# Values estimated by a neural network for known or invented materials (not simulated directly)

With ML-r²SCAN+rVV10 with HSE06 band edges, we obtain for SiO2(001) [I-42d] covered by Hf3AlN(001) [Cmcm] (remark: this method failed a lab check) an Ec − EF at the interface of 2.46 eV.

With ML-r²SCAN+rVV10 with HSE06 band edges, we obtain for Fm-3m Au(111) on I4/mcm TlSe(110) (remark: this method failed a lab check) an Ec − EF at the interface of 0.26 eV.

With ML-r²SCAN+rVV10 with HSE06 band edges, we obtain for Pm-3m ScRh3(111) on Pcca BiGaO3(010) (remark: this method failed a lab check) an Ec − EF at the interface of 0.52 eV.

Calculations on Pnma NiSi(001) on R-3m SrZrN2(10-14) with ML-r²SCAN+rVV10 with HSE06 band edges (remark: this method failed a lab check) yield an Ec − EF at the interface of -0.26 eV.